All values below are estimates from a machine-learned model of what the named method would give, not calculations or measurements. Some random noise has been added.

Within ML-HSE06, the binding energy of the added interstitial for interstitial C trapped by a dopant-vacancy complex of composition Si2V in Ge (remark: all defects neutral) comes to 5.2 eV.
What does ML-HSE06 give for the binding energy (drop in energy from two distant neutral defects to one neutral pair) of Cu at an interstitial site as a nearest neighbour of a single Mn interstitial in Ge (Fd-3m)? 1.0 eV.
For W on the Ge sublattice next to Sb on the Si sublattice in SiGe, we find the ML-HSE06 binding energy (drop in energy from two distant neutral defects to one neutral pair) to be 1.4 eV.
We consider one Al atom in an interstitial position directly beside La substituting for Si in Si (Fd-3m), for which the ML-HSE06 neutral binding energy (referenced to the two isolated neutral defects, positive if pairing is favoured) is 3.0 eV.
Based on ML-HSE06, the defect-pair binding energy (all species neutral, positive for attraction) for the nearest-neighbour pair of a single Li atom replacing Ge and substitutional Br on the Si site in SiGe (F-43m) is estimated at about 3.17 eV.
Within the ML-HSE06 approximation, the pair binding energy (energy of the isolated neutral defects minus that of the neutral pair) for germanium with Br occupying one Ge site sitting right next to the Au_Ge substitutional defect takes the value 2.1 eV.
The ML-HSE06 data give the pairwise binding energy for Co at a site normally held by Si immediately neighbouring one Cr atom in an interstitial position in SiGe (F-43m) (remark: all defects neutral) as 1.78 eV.
The short answer is that the ML-HSE06 pairing energy (isolated neutral defects minus neutral pair, positive if bound) for Pt occupying one Si site in the first coordination shell of a substitutional Sr atom in silicon is 1.8 eV.
Method: ML-HSE06; property: pair stabilization energy (energy saved by combining two neutral defects into a neutral complex); structure: Nb at an interstitial site next to a single Co atom replacing Si in SiGe, ordered as zinc blende (the real alloy is random); value: 2.47 eV.
For the 1NN complex of Zn at a site normally held by Si with one Sc atom in place of a host Si atom in Si (Fd-3m), the binding energy (drop in energy from two distant neutral defects to one neutral pair) expected from ML-HSE06 is 1.93 eV.
In the case of H occupying one Si site next to a single N atom replacing Si in SiGe, ordered as zinc blende (the real alloy is random), the complex binding energy (sum of the two neutral formation energies minus that of the neutral pair) from ML-HSE06 is about 1.0 eV.
